# A fitted model's guesses for known or invented materials (not first-principles results)

compound & space group & theory & remark & result \\
\hline
Bi$_{0.7}$Y$_{0.19}$Zn$_{0.11}$O$_{1.445}$ glass & - & ML-r2SCAN meta-GGA & a learned potential made the glass & ε$_s$ 22 \\
Sc3Ag2Zn & P-3m1 & ML-r2SCAN meta-GGA & - & formation energy -0.3 eV atom⁻¹ \\
AlAs$_{1-x}$Sb$_x$ (x = 0.3125)–InP heterointerface, strained to InAs (001) & - & ML-HSE06 + SOC & this method failed a lab check & conduction-band edge of InP above that of AlAs$_{0.6875}$Sb$_{0.3125}$ -0.5 eV \\
ZrNi$_2$Si$_2$ in contact with CdS (000$\bar{1}$) & - & ML-r2SCAN meta-GGA & - & specific interface energy γ$_i$ 0.2 J/m² \\